Surrogate-model predictions for possibly hypothetical materials (not simulated directly)

an ML model of the study of adsorption in HSE06+D4 (starting from r2SCAN's structures) run on trigonal BaCaTiTe6(11-20) surface in P3m1, trigonal finished: HSE06-D4 Ead of H = 0.06 eV
ML-RPBE run on hexagonal UCoGa(11-21) surface in P-62m, hexagonal finished: RPBE-calculated hydrogen adsorption energy ΔE_H* = -0.52 eV